These notes report only estimates from a machine-learned model of what the named methods would give, not calculations or measurements. Some random noise has been added.

The table lists the ML-estimated r2SCAN relaxed separation work (lower of the values for leaving the impurity on the film or on the substrate) for Co (0001) deposited over Cl at an areal density of 8.6 nm^-2 on TiO2 (100) (rutile type) (remark: not checked against measurements) as 0.1 J/m².
The relaxed separation work (lower of the values for leaving the impurity on the film or on the substrate) for the interface between Nb (110) and Si-ended X1 oxyorthosilicate-structured La2SiO5 (010) containing 3.2 atoms of Cl per square nanometre (remark: not checked against measurements), according to ML-estimated r2SCAN, is about 0.25 J/m².
Property: binding energy (positive if they attract) (between neutral defects); system: interstitial Pd next to interstitial Zn in diamond cubic Si (Fd-3m); ML-estimated HSE06 value: 1.0 eV.
For a single C interstitial at the buried interface of Er (hcp)-covered Si (110) (remark: an idealized interface), the interfacial segregation energy expected from ML-estimated r2SCAN is -2.6 eV.
